compound & theory & remark & work of separation W_sep [J/m^2] \\
\hline
Pt (111) on top of Sr-ended SrVO3 (001) (cubic perovskite type) & ML-r2SCAN+rVV10 & this method failed a lab check & 1.46 \\
NiAl (110) on top of YVO4 (100) (zircon type) & ML-r2SCAN+rVV10 & this method failed a lab check & 0.75 \\